Estimated by a model fitted to DFT

formula; theory; remark; work of separation [J m⁻²]
Hf(0001) on ZrO2(111) (baddeleyite structure); ML-predicted r2SCAN+rVV10; this method failed a lab check: a work of adhesion's change between two substrates; 2.37
orthorhombic Cu3Al(001)/rhombohedral SrSn2As2(0001) interface; ML-predicted r2SCAN+rVV10; -; 1.13
hexagonal Nb3Se4(10-10)/tetragonal niobium phosphide (101) interface; ML-predicted r2SCAN+rVV10; -; 1.62
cubic molybdenum(110)/hexagonal Nb5N6(0001) interface; ML-predicted r2SCAN+rVV10; -; 2.34